# Properties predicted by machine learning

[an ML model of the study of adsorption in HSE06+D4 (starting from r2SCAN's structures)] Zr2FeAs (P21/m), (10-1) surface: adsorption energy of CO by HSE06+D4 = -2.4 eV
[ML-RPBE] (1 3 0) GaU₃C surface (Cmcm, #63): adsorption energy of CH3 by RPBE = 0.2 eV
[ML-RPBE] (101̄0) Ga₃Zn surface (P6₃/mmc, #194): adsorption energy of CO by RPBE = 0.0 eV
[ML-RPBE] (101̄4) CoYN₂ surface (R3̄m, #166): adsorption energy of O by RPBE = 0.4 eV
[ML-RPBE] HfS (Fm-3m), (100) surface: adsorption energy of N by RPBE = -0.4 eV
[ML-RPBE] (1 0 0) Sn₃Ti₃CaBaO surface (C2, #5): adsorption energy of OH by RPBE = -1.7 eV
[an ML model of the study of adsorption in HSE06+D4 (starting from r2SCAN's structures)] (101̄0) Y₅NS₅ surface (P6/mmm, #191): adsorption energy of S by HSE06+D4 = -2.4 eV
[ML-r2SCAN] (1 1 2) Al₂Sc₂HfN₅ surface (I422, #97): adsorption energy of CO by r2SCAN = -1.8 eV
[ML-r2SCAN] (101̄0) Sb₃GaTi₅ surface (P3₂21, #154): adsorption energy of H by r2SCAN = -1.1 eV
[ML-r2SCAN] ScAgHgMo2C2 (Cmm2), (010) surface: adsorption energy of NH3 by r2SCAN = -0.6 eV
[ML-RPBE] (0 1 0) Pr₄CaN₅ surface (Immm, #71): adsorption energy of N by RPBE = 0.2 eV
[an ML model of the study of adsorption in HSE06 (starting from r2SCAN's structures)] (1 1 0) AlP surface (F4̄3m, #216): adsorption energy of S by HSE06 = -0.1 eV
[an ML model of the study of adsorption in HSE06 (starting from r2SCAN's structures)] (1 1 0) RuWV₂ surface (Fm3̄m, #225): adsorption energy of S by HSE06 = -3.2 eV
[ML-RPBE] (1 0 0) Rh₄Ge₃Sb surface (I4/mmm, #139): adsorption energy of H by RPBE = -0.1 eV
[ML-r2SCAN] Ta4Zn6FeCo3Ag2 (F-43m), (110) surface: adsorption energy of F by r2SCAN = -2.0 eV
[ML-RPBE] (1 1 0) GaTiZn₂ surface (Fm3̄m, #225): adsorption energy of O by RPBE = -1.7 eV
[ML-RPBE] In2Ta2NbS6 (R32), (11-20) surface: adsorption energy of CH3 by RPBE = 0.3 eV
[ML-RPBE] CrCa (P4/mmm), (101) surface: adsorption energy of S by RPBE = -3.0 eV
[ML-RPBE] HgMg3Te4 (Pmn21), (120) surface: adsorption energy of C by RPBE = 4.6 eV
[an ML model of the study of adsorption in HSE06 (starting from r2SCAN's structures)] (1 1 0) V₇O₆ surface (P1̄, #2): adsorption energy of N by HSE06 = -1.6 eV
[ML-r2SCAN] ScMnFe5YSn5 (Cmmm), (201) surface: adsorption energy of F by r2SCAN = -2.0 eV
[ML-r2SCAN] (1 3 0) Fe₄NbB₂ surface (Cmmm, #65): adsorption energy of S by r2SCAN = -2.8 eV
[ML-r2SCAN] (0 1 0) Bi₂CoY₆ surface (Imm2, #44): adsorption energy of H by r2SCAN = -1.2 eV
[ML-RPBE] (0 0 1) Zn₄Sr₄BaGe₆ surface (Pmc2₁, #26): adsorption energy of CO by RPBE = -0.5 eV